## C12H9ClN4O3 (Cc)
ML-r²SCAN+SOC results
conduction spin splitting coefficient α: 0.0438 eV Å

## Sr₅(AsO₄)₃F (P6₃/m, #176)
ML-r²SCAN+SOC results
conduction spin splitting coefficient α: 0.0000 eV Å

## Rb2MgMn2S4 (C2/m)
ML-r²SCAN+SOC results
conduction spin splitting coefficient α: 0.0000 eV Å

## Ag₂HgGeS₄ (R3, #146)
ML-r²SCAN+SOC results
conduction spin splitting coefficient α: 0.0912 eV Å

## YHSe (P6₃/mmc, #194)
ML-r²SCAN+SOC results
conduction spin splitting coefficient α: 0.0000 eV Å

## Cs₆SrBr₈ (R3̄, #148)
ML-r²SCAN+SOC results
conduction spin splitting coefficient α: 0.0000 eV Å

## Mg₂ZnTeS₅ (Cmc2₁, #36)
ML-r²SCAN+SOC results
conduction spin splitting coefficient α: 0.2359 eV Å

## Se₇H₈TlNO₃ (P2₁/c, #14)
ML-r²SCAN+SOC results
conduction spin splitting coefficient α: 0.0000 eV Å

## RbB5O8 (P21/c)
ML-r²SCAN+SOC results
conduction spin splitting coefficient α: 0.0000 eV Å

## Ba5Ce2Hg6P10 (C2/c)
ML-r²SCAN+SOC results
conduction spin splitting coefficient α: 0.0000 eV Å

## KV₃O₈ (P2₁/m, #11)
ML-r²SCAN+SOC results
conduction spin splitting coefficient α: 0.0000 eV Å

## MgReN3 (Fmmm)
ML-r²SCAN+SOC results
conduction spin splitting coefficient α: 0.0000 eV Å